Estimates, from a fitted model

Columns: ML-estimated ionisation potential [electronvolts]; ML-estimated shear modulus [GPa]; ML-estimated band gap [electron volts]
Cl6HgZn2: 8.79, 7.6, 4.58
Li2S4Sn3: 4.84, 20, 1.48
CdNaP: 4.27, 26, 1.07
CH5N2SnCl3: 6.83, 6.0, 3.42
Cs2AgBi0.37Sb0.63Br6: 6.15, 9, 2.14
OSSn2: 4.99, 23, 1.09
BiCs3Se3: 4.33, 6.7, 1.94
Ge2S5Sn: 6.01, 16, 2.38